Rough figures, taken from calculations and perturbed at random

With approximate r2SCAN, we obtain for the F_N–V_N complex in charge state +3 in GaN (space group P63mc) (wurtzite) (remark: The guest and the vacancy have formal charges of one sign, so they may repel, and be kept together only by the definition) a migration energy (within the (0 0 1) plane) of 3.7 eV.
Calculations on the Nb_Zr-V_O complex in monoclinic ZrO2 (space group P21/c) with approximate HSE06 yield a binding energy when E_F lies at the conduction band's bottom of 0.29 eV.
Calculations on Na on Zn's site next to a vacancy of Zn in wurtzite ZnO with approximate HSE06 (remark: a level of Na_Zn may be missing) yield a binding energy (positive if they attract) (Na_Zn(-1) + v_Zn(-2) → Na_Zn–v_Zn(-3)) of -0.67 eV.
Calculations on a Cl atom occupying a C site in 4H-SiC with approximate HSE06 yield a +1/0 charge-state transition energy above the VBM of 2.72 eV.
With approximate HSE06, we obtain for C replacing an O atom next to Ti replacing a Hf atom in HfO2 (space group Pca21) (remark: the host may rearrange around C_O–Ti_Hf(+4); the host may rearrange around C_O(+4)) a binding energy associated with C_O(+4) + Ti_Hf(0) → C_O–Ti_Hf(+4) of 1.12 eV.
With approximate r2SCAN, we obtain for Al migration by the interstitial mechanism in SiO2 (space group P3221) (α-quartz, charge +1) a migration barrier (along [0 0 1]) of 1.33 eV.
Calculations on a complex of C on the O site and a N atom occupying an O site in Hf0.5Zr0.5O2 in hafnia's polar orthorhombic form, with Hf and Zr in alternate (001) planes with approximate HSE06 (remark: a level of C_O–N_O may be missing) yield a charge-neutral pair binding energy of 2.89 eV.
With approximate HSE06, we obtain for the nearest-neighbour configuration of interstitial N and a single N interstitial in silicon a charge-neutral pair binding energy of 4.06 eV.
With approximate HSE06, we obtain for substitutional germanium on the lanthanum sublattice paired with silicon substituting for lanthanum in A-La2O3 a binding energy (positive if they attract) (Ge_La(-3) + Si_La(+1) → Ge_La–Si_La(-2)) of 0.86 eV.
With approximate HSE06, we obtain for a complex of Al on the Sc site and F at an O site in cubic Sc2O3 (space group Ia-3) an energy of the 0/-1 transition below the conduction band bottom of 0.27 eV.
Calculations on a complex of N on the As site and N on the As site in zinc-blende GaAs (space group F-43m) with approximate HSE06 yield a binding energy (positive if they attract) (Fermi level at the conduction band's bottom) of -0.11 eV.
With approximate HSE06, we obtain for Hf substituting for Ga next to an extra, interstitial O atom in β-Ga2O3 (space group C2/m) a ε(+2/+1) − E_V of 1.6 eV.
With approximate HSE06, we obtain for mobile interstitial Pd in the +1 charge state in Si2N2O (space group Cmc21) (orthorhombic, unpaired electrons: 1) a migration energy (along [0 0 1]) of 0.49 eV.
With approximate HSE06, we obtain for the Mg_Zn-O_i complex in InGaZnO4 (space group P2/m) (an ordered alloy) a complex binding energy with E_F at mid-gap of 0.01 eV.
With approximate HSE06, we obtain for the nearest-neighbour pair of the V_O defect and Ga substituting for Sn in romarchite (SnO) a location of ε(+1/-1) above the valence band edge of 0.75 eV.
With approximate HSE06, we obtain for the Na_Cu-V_O complex in Cu2O (space group Pn-3m) a binding energy for all-neutral constituents of -0.25 eV.
Calculations on one Li atom in place of a host Be atom with F on the O sublattice as its nearest neighbour in wurtzite BeO with approximate HSE06 yield a charge-conserving binding energy for F_O(+1) + Li_Be(-1) → F_O–Li_Be(0) of 0.93 eV.
With approximate HSE06, we obtain for the Mg_Ga-V_P complex in zinc-blende GaP (space group F-43m) a location of ε(-2/-3) above the valence band edge of 2.35 eV.
With approximate HSE06, we obtain for the Al_Zn-V_S pair in zinc-blende ZnS a thermodynamic +3/+1 level above the valence band of 1.22 eV.
With approximate HSE06, we obtain for a complex of the Ge-on-Y substitution and one F atom in place of a host O atom at nearest-neighbour separation in cubic Y2O3 a -1/-2 level relative to the VBM of 5.01 eV.